According to ML-r2SCAN+rVV10 with HSE06 band edges, a film of Ti (0001) on AlPO4 (10−12) (berlinite type) has an electron injection barrier of 2.6 eV.
According to ML-r2SCAN+rVV10 with HSE06 band edges, a film of Cu3Au (111) on LaInO3 (001) (orthorhombic perovskite type) has an electron injection barrier of 1.8 eV.
According to ML-r2SCAN+rVV10 with HSE06 band edges, Bi(0001) on MgAl2O4(001) (spinel structure) has an electron injection barrier of 3.5 eV.
At the ML-r2SCAN+rVV10 with HSE06 band edges level, a film of Mo (110) on Al2SiO5 (001) (andalusite type) shows an electron injection barrier of 3.2 eV.
According to ML-r2SCAN+rVV10 with HSE06 band edges, a film of Pd (001) on Li3PO4 (110) (lithiophosphate type) has an electron injection barrier of 5.0 eV.
According to ML-r2SCAN+rVV10 with HSE06 band edges, a film of CuPd (110) on LiGaO2 (010) (β-NaFeO2 type) has an electron injection barrier of 2.0 eV.
At the ML-r2SCAN+rVV10 with HSE06 band edges level, a film of K (110) on ZnF2 (110) (rutile type) shows an electron injection barrier of 0.2 eV.
According to ML-r2SCAN+rVV10 with HSE06 band edges, Rh(001) on CaMoO4(112) (scheelite structure) has an electron injection barrier of 1.0 eV.
According to ML-r2SCAN+rVV10 with HSE06 band edges, a film of Pt (111) on La2SiO5 (100) (X1 oxyorthosilicate type) has an electron injection barrier of 3.7 eV.
At the ML-r2SCAN+rVV10 with HSE06 band edges level, Pb(111) on KTaO3(110) (cubic perovskite structure) shows an electron injection barrier of -0.5 eV.
According to ML-r2SCAN+rVV10 with HSE06 band edges, a film of Zn (0001) on SnO (001) (litharge type) has an electron injection barrier of -0.3 eV.
According to ML-r2SCAN+rVV10 with HSE06 band edges, a film of Cd (0001) on AlF3 (11−20) (rhombohedral trifluoride type) has an electron injection barrier of 1.1 eV.
According to ML-r2SCAN+rVV10 with HSE06 band edges, a film of Cu (001) on HfGeO4 (112) (scheelite type) has an electron injection barrier of 2.8 eV.
According to ML-r2SCAN+rVV10 with HSE06 band edges, a film of Cu (001) on Li2O (111) (antifluorite type) has an electron injection barrier of 4.6 eV.
According to ML-r2SCAN+rVV10 with HSE06 band edges, a film of Cd (0001) on KCl (001) (rock salt type) has an electron injection barrier of 2.8 eV.
At the ML-r2SCAN+rVV10 with HSE06 band edges level, a film of Zn (0001) on Sr-terminated SrZrO3 (010) (orthorhombic perovskite type) shows an electron injection barrier of 1.8 eV.
According to ML-r2SCAN+rVV10 with HSE06 band edges, Ir(001) on SrO-ended SrTiO3(001) (cubic perovskite structure) has an electron injection barrier of 1.0 eV.
According to ML-r2SCAN+rVV10 with HSE06 band edges, a film of Sn (100) on PbF2 (111) (fluorite type) has an electron injection barrier of 2.1 eV.
At the ML-r2SCAN+rVV10 with HSE06 band edges level, a film of CoAl (110) on Sb2O3 (100) (valentinite type) shows an electron injection barrier of 1.2 eV.
According to ML-r2SCAN+rVV10 with HSE06 band edges, Rh(111) on MgO(110) (rock salt structure) has an electron injection barrier of 3.4 eV.
At the ML-r2SCAN+rVV10 with HSE06 band edges level, Sr(111) on Ga2O3(01−12) (corundum structure) shows an electron injection barrier of 0.3 eV.
According to ML-r2SCAN+rVV10 with HSE06 band edges, a film of Ir (001) on Li2O (110) (antifluorite type) has an electron injection barrier of 3.8 eV.
According to ML-r2SCAN+rVV10 with HSE06 band edges, a film of Bi (0001) on ZnWO4 (010) (wolframite type) has an electron injection barrier of 0.7 eV.
According to ML-r2SCAN+rVV10 with HSE06 band edges, a film of Cd (0001) on La2SiO5 (100) (X1 oxyorthosilicate type) has an electron injection barrier of 2.5 eV.
According to ML-r2SCAN+rVV10 with HSE06 band edges, a film of Ce (111) on HfO2 (111) (baddeleyite structure) has an electron injection barrier of 1.1 eV.
According to ML-r2SCAN+rVV10 with HSE06 band edges, a film of Mg (0001) on CaZrO3 (001) (orthorhombic perovskite type) has an electron injection barrier of 0.9 eV.
According to ML-r2SCAN+rVV10 with HSE06 band edges, a film of CuAu (101) on Hf-terminated SrHfO3 (101) (orthorhombic perovskite type) has an electron injection barrier of 2.9 eV.
According to ML-r2SCAN+rVV10 with HSE06 band edges, a film of Au (001) on AlN (10−10) (wurtzite type) has an electron injection barrier of 3.4 eV.
According to ML-r2SCAN+rVV10 with HSE06 band edges, a film of Au (001) on Ca-terminated CaZrO3 (010) (orthorhombic perovskite type) has an electron injection barrier of 2.8 eV.
According to ML-r2SCAN+rVV10 with HSE06 band edges, a film of Ni (111) on SrMoO4 (001) (scheelite type) has an electron injection barrier of 1.0 eV.
According to ML-r2SCAN+rVV10 with HSE06 band edges, a film of Sc (0001) on Li2SiO3 (100) (lithium metasilicate type) has an electron injection barrier of 1.5 eV.
At the ML-r2SCAN+rVV10 with HSE06 band edges level, CuAu(101) on Al2O3(100) (β-gallia structure) shows an electron injection barrier of 3.1 eV.